# Surrogate-model predictions

Calculations on BaHf<sub>6</sub>Co<sub>2</sub>Ge<sub>3</sub> (#74) with ML-r2SCAN meta-GGA yield an interband ε2 (1.25 eV) of 23.8.
With ML-r2SCAN meta-GGA, we obtain for SrAgPdIn2 (P4/nmm) an interband ε2 (1.25 eV) of 25.0.
Calculations on TaRhPd<sub>6</sub> (#139) with ML-r2SCAN meta-GGA yield an interband ε2 (1.25 eV) of 48.6.
With ML-r2SCAN meta-GGA, we obtain for MnNiRuGe (#216) an interband ε2 (1.25 eV) of 15.9.
Calculations on Ca<sub>2</sub>IrZn<sub>7</sub> (#115) with ML-r2SCAN meta-GGA yield an interband ε2 (1.25 eV) of 29.9.
With ML-r2SCAN meta-GGA, we obtain for Bi<sub>6</sub>ZnSb (#38) an interband ε2 (1.25 eV) of 57.7.
With ML-r2SCAN+rVV10, we obtain for SrYTe<sub>2</sub> (#166) an interband ε2 (1.25 eV) of 2.12.
With ML-r2SCAN meta-GGA, we obtain for La2Ag4ZnSn3 (P-4m2) an interband ε2 (1.25 eV) of 19.0.
Calculations on Sc8Ag3I4Se (R-3m) with ML-r2SCAN meta-GGA yield an interband ε2 (1.25 eV) of 14.4.
Calculations on Y<sub>3</sub>Sb<sub>2</sub>Te (#164) with ML-r2SCAN+rVV10 yield an interband ε2 (1.25 eV) of 2.59.
Calculations on BiIr2O6 (Cmcm, no. 63) with ML-r2SCAN meta-GGA yield an interband ε2 (1.25 eV) of 6.9.
Calculations on ZrAuNb4 (P2/m) with ML-r2SCAN meta-GGA yield an interband ε2 (1.25 eV) of 44.8.
With ML-r2SCAN meta-GGA, we obtain for Ti<sub>8</sub>V<sub>6</sub>GeSb<sub>3</sub>P (#160) an interband ε2 (1.25 eV) of 31.6.
Calculations on Sr2Zn4RhGe3 (P-4m2) with ML-r2SCAN meta-GGA yield an interband ε2 (1.25 eV) of 17.9.
With ML-r2SCAN meta-GGA, we obtain for BaLaCo (#62) an interband ε2 (1.25 eV) of 25.5.
With ML-r2SCAN meta-GGA, we obtain for Sc2NiB6 (P6/mmm) an interband ε2 (1.25 eV) of 18.0.